Crystal	Symmetry	Functional	Electron effective mass [m0]
Na6Hf2O7	C2/c	ML-DFT-r2SCAN	0.5
ScHCl2	P63/mmc	ML-r2SCAN+rVV10	3
Ce4PuO10	I4/m	ML-DFT-r2SCAN	16
SrLu2S4	Pba2	ML-DFT-r2SCAN	0.5
KSnP3O9	R3	ML-r2SCAN+U	2.3
Ca4MgRe2O12	R-3m	ML-DFT-r2SCAN	1.8
CdZn4O5	P3m1	ML-DFT-r2SCAN	0.17
Sr3SiGeI4O13	P-1	ML-DFT-r2SCAN	1.3
lead orthosilicate	P-1	ML-DFT-r2SCAN	0.7
RbCuHfF7	P212121	ML-DFT-r2SCAN	26
K2TiS3	C2/c	ML-r2SCAN+rVV10	1.4
Pr3LuNb4O16	P1	ML-DFT-r2SCAN	4